Estimates, from a fitted model

Columns: ML-estimated formation enthalpy [eV/atom]; ML-estimated atomic volume [Å^3]; ML-estimated hardness H [GPa]; ML-estimated linear thermal expansion coefficient [×10⁻⁶ K⁻¹]; ML-estimated bulk modulus [GPa]
Co₂ZrGe is -0.60, 13.7, 9.8, 10.7, 173
CeC (cerium monocarbide) is -0.47, 18.9, 6.7, 9.1, 88
Na₂Sb is -0.48, 29, 1.25, 34.9, 21.2
Tm₃Sb₅O₁₂ is -2.44, 15.8, 4.18, 10.0, 66
AgTeAlF₆ is -2.47, 14.2, 3.04, 19.5, 42.6
Os₂In is 0.24, 16.2, 6.5, 7.6, 240
F₁₄H₈K₃Lu is -2.46, 12.4, 0.82, 31.3, 17.6
Ca₃Li₂C₂Se₃O₁₆ is -1.93, 12.6, 3.23, 18.7, 56